Surrogate-model predictions

| crystal | case | method | association energy for Hf_Ga• + Cᵢ• → (Hf_Ga–Cᵢ)•• (energy cost of separating the pair) [eV] |
|---|---|---|---|
| beta-gallium sesquioxide | complex formed by carbon at an interstitial site and a hafnium substitutional on gallium (Cᵢ–Hf_Ga) | ML-hybrid DFT (HSE06) | -0.48 |